{"formula": "LaAl0.25Sc0.75O3/LaLu0.75Y0.25O3 on KTaO3(001)", "xc": "an ML model of a dielectric-dependent hybrid+SOC", "remark": "this method failed a lab check", "valence-band offset (LaAl0.25Sc0.75O3 minus LaLu0.75Y0.25O3) [eV]": -0.38}
{"formula": "Sr6Bi26Pd3Rh2Au2", "sg": "P3m1", "xc": "ML-r2SCAN+rVV10", "shear modulus μ [GPa]": 16.4}
{"formula": "SrLaAuSe2S", "sg": "Cmcm", "xc": "ML-HSE06 hybrid DFT", "predicted Eg [eV]": 2.17}
{"formula": "TiVGeC", "sg": "P63mc", "case": "single Ge ↔ V site swap, charge: 0", "xc": "ML-r2SCAN meta-GGA", "site-exchange energy for two neighboring atoms [eV]": 3.63}
{"formula": "n = 3 Ruddlesden-Popper Ca4Ti3O10", "case": "Li interstitial (Li_i)", "xc": "ML-HSE06 hybrid DFT", "remark": "further charges may be stable", "E(1+/0) - E_VBM [eV]": 3.96}
{"formula": "AgGaCl4", "sg": "P-42c", "case": "(001) surface", "xc": "ML-r2SCAN+rVV10", "E_surf [J m⁻²]": 0.14}
{"formula": "a-Sb42Ge15Sn12Se31", "xc": "ML-r2SCAN+rVV10", "remark": "a learned potential made the glass", "Young's modulus (Y) [GPa]": 31.5}
{"formula": "Sc4In2O9", "sg": "P-3c1", "case": "substitutional N on the O site (N_O)", "xc": "ML-HSE06 hybrid DFT", "remark": "further charges may be stable", "E(0/1−) - E_VBM [eV]": 2.19}